Neural-network predictions for known or invented materials (not calculations)

Compound, Symmetry, Method, Estimated E_g [eV]
ScInSe₂, R3̄m, ML-GW (G₀W₀@HSE06), 0.86
LiReSe₂, P6̄m2, ML-DFT-HSE06, 1.43
Ba₂Ag₅Sn₃, Ibam, ML-DFT-HSE06, 0.00
Ca₂MgPd₃S₆O₃, P1̄, ML-DFT-HSE06, 1.33